Calculated results with some random noise added

hexagonal La2O3, N diffusing interstitially, 3- charge state by approximate r2SCAN meta-GGA => (0 0 1) in-plane migration barrier 1.71 eV
corundum Al2O3, W diffusing interstitially, 2+ charge state, unpaired electrons: 2 by approximate r2SCAN meta-GGA (remark: 1 of the search's elastic bands or relaxations gave no result, which could hide a lower path) => migration barrier along [0 0 1] 3.62 eV